# Output of a DFT surrogate

We ran ML-r2SCAN meta-GGA on a neutral nitrogen vacancy in Sc$_{4}$Ti$_{15}$ReN$_{20}$ in P4/m (nitrogen chemical potential at its upper limit) and found that its defect formation energy is 0.68 eV. When the oxygen interstitial in Sb$_{2}$AsS$_{2}$ in C2/m is calculated with an ML model of the study of a defect (r2SCAN+rVV10, against HSE06's band edges) (remark: further charges may be stable), the defect's formation energy in mid-gap, under the growth that favours it is 1.08 eV. When a (10$\bar{1}$1) slab of ZrSi$_{2}$ in P6$_{2}$22 is calculated with ML-r2SCAN meta-GGA, the work function is 4.55 eV. We ran ML-DFT (PBEsol) on a (100) slab of MgCrN$_{2}$ in Pna2$_{1}$ and found that its surface energy is 1.46 J/m². When SrPdO$_{3}$ in P6$_{3}$/mmc is calculated with ML-r2SCAN meta-GGA (remark: without LO-TO splitting), the top optical phonon is 651 cm⁻¹. When Rh(111) on NaTaO3(120) (orthorhombic perovskite structure) is calculated with ML-r2SCAN+rVV10 with HSE06 band edges, the electron barrier is 0.72 eV. We ran an ML model of the study of adsorption in HSE06 (starting from r2SCAN's structures) on a (010) slab of GdTlFe$_{2}$O$_{6}$ in Pmc2$_{1}$ and found that its adsorption energy of OH by HSE06 is 1.13 eV. When a tellurium vacancy in InSiTe$_{3}$ in P$\bar{3}$1m is calculated with ML-r2SCAN+rVV10 with HSE06 band edges (remark: further charges may be stable), the transition level above valence band (+1/0) is 0.41 eV. We ran ML-r2SCAN meta-GGA on a-B-Te-O (cation ratio B:Te = 52:48) (remark: a learned potential made the glass) and found that its static dielectric constant is 12.2. We ran ML-r2SCAN meta-GGA on In$_{3}$SbS$_{6}$ in P2/m and found that its electronic permittivity by r2SCAN is 8.1. When a single phosphorus impurity atom in fcc Cu is calculated with ML-r2SCAN meta-GGA, the heat of solution from its element is 0.19 eV. When Al$_{2}$Te$_{2}$S in Imm2 is calculated with ML-G0W0 with spin-orbit coupling, the predicted band gap is 3.24 eV. We ran ML-r2SCAN meta-GGA on LuGaAgSe$_{3}$ in P2$_{1}$2$_{1}$2$_{1}$ and found that its shear modulus is 23.0 GPa. When Mo$_{3}$Ir on an a-HfO$_{2}$ substrate, with 4.5 O/nm² at the interface is calculated with ML-r2SCAN meta-GGA (remark: a learned potential made the glass), the unrelaxed work of separation is 3.16 J/m². When interstitial C in Sm2USbAs7S11 in P-1 is calculated with an ML model of the study of a defect (r2SCAN, against HSE06's band edges) (remark: further charges may be stable), the defect's formation energy in mid-gap, under the growth that favours it is 2.87 eV. When AgSi$_{2}$O$_{2}$(AsO$_{4}$) in C2/c is calculated with ML-r2SCAN meta-GGA, the energy of formation is -2.10 eV per atom. We ran ML-r2SCAN meta-GGA on the (001) surface of Sc2CuCsS5 in P1 and found that its ionization potential is 3.22 eV. When In$_{3}$Hf on an a-HfSiO$_{4}$ substrate is calculated with ML-r2SCAN meta-GGA (remark: a learned potential made the glass; this method failed a lab check), the effective work function is 4.22 eV. We ran ML-r2SCAN meta-GGA on Mn$_{2}$Pd$_{2}$Au in C2/m and found that its predicted band gap is 0.00 eV. When a cubic NaF (100)/chalcopyrite AgAlTe$_{2}$ (101) stack is calculated with ML-r2SCAN+rVV10 with HSE06 band edges, the valence offset (film less substrate) is -4.36 eV. We ran ML-r2SCAN meta-GGA on a (110) slab of Tm$_{2}$MgSi$_{2}$ in Immm and found that its surface energy is 1.33 J/m². When Sr$_{2}$CrO$_{3}$Cl in P4/nmm is calculated with ML-r2SCAN+U, with HSE06's ε∞, the static permittivity is 12.5. We ran an ML model of a dielectric-dependent hybrid with spin–orbit coupling on β-Al1.25In0.25Ga0.5O3/β-Al0.75In0.25GaO3 on β-AlIn0.25Ga0.75O3(001) (remark: this method failed a lab check) and found that its hole barrier from the first layer into the second is -0.19 eV. When Cu$_{2}$ZnGeTeSe$_{3}$ in P1 (T/K = 300) is calculated with ML-r2SCAN+rVV10, the isotopically pure lattice thermal conductivity is 6.3 W/(m K). When Ba$_{5}$Cr$_{5}$O$_{14}$ in R$\bar{3}$m is calculated with ML-HSE06 hybrid DFT, the predicted band gap is 1.09 eV. We ran ML-RPBE on a (100) slab of FeRuIrSi in P4$_{2}$/mmc and found that its adsorption energy of N by RPBE is -0.19 eV. When an arsenic substitutional on tellurium in Cs$_{2}$MgGeTe$_{4}$ in Pmc2$_{1}$ (Δμ at the growth limit of lowest defect ΔH$_{f}$) is calculated with ML-r2SCAN+rVV10 with HSE06 band edges (remark: further charges may be stable), the formation energy with Fermi level in mid gap is 1.14 eV. When Sr$_{3}$GaAs$_{3}$ in P2/c is calculated with ML-r2SCAN+rVV10, the hole mass is 0.72 m_e. When the (001) surface of Ag3Bi3Te2S4 in I-42d (from the bulk band edges) is calculated with ML-r2SCAN+rVV10, the ionization potential is 5.17 eV. We ran ML-r2SCAN with HSE06 band edges on F on O's site in ZnSc2O4 in Fd-3m (remark: further charges may be stable) and found that its transition level above valence band (+1/0) is 4.83 eV. We ran ML-r2SCAN meta-GGA on a (001) slab of CuTi(PO$_{4}$)$_{2}$ in P2$_{1}$/m (from the bulk band edges) and found that its ionization potential is 7.80 eV. When a (001) slab of Pb$_{5}$O$_{4}$ in P4/n is calculated with ML-r2SCAN+rVV10, the work function is 3.60 eV.